Output of a DFT surrogate for materials that may not exist (not simulated directly):

[ML-r²SCAN] amorphous Se75S25 (remark: a learned potential made the glass): ε(0) = 7.02
[ML-r²SCAN] amorphous Ta2O5-HfO2-B2O3-ZrO2 (molar ratio 50.4:28.8:9.6:11.2) (remark: a learned potential made the glass): ε(0) = 16.8
[ML-r²SCAN] amorphous Al27In7Se66 (remark: a learned potential made the glass): ε(0) = 10.2
[ML-r²SCAN] amorphous Si0.54Hf0.36Y0.1O1.35N0.4 (remark: a learned potential made the glass): ε(0) = 11.1
[ML-r²SCAN] amorphous Al87Y13 oxide (remark: a learned potential made the glass): ε(0) = 9.8
[ML-r²SCAN] amorphous Co72Al28 oxide (remark: a learned potential made the glass): ε(0) = 11.9
[ML-r²SCAN] amorphous Al2O3-SiO2-B2O3-BaO (molar ratio 34.8:31.1:13.3:20.7) (remark: a learned potential made the glass): ε(0) = 7.15
[ML-r²SCAN] amorphous Al0.42Zr0.27Si0.27Hf0.04O0.35N0.96 (remark: a learned potential made the glass): ε(0) = 15.2
[ML-r²SCAN] amorphous Zr63La37 oxide (remark: a learned potential made the glass): ε(0) = 24.6
[ML-r²SCAN] amorphous Al49P27Te24 (remark: a learned potential made the glass): ε(0) = 14.1
[ML-r²SCAN] amorphous Ta50Si14Se36 (remark: a learned potential made the glass): ε(0) = 17.6
[ML-r²SCAN] amorphous Sn27Se73 (remark: a learned potential made the glass): ε(0) = 13.7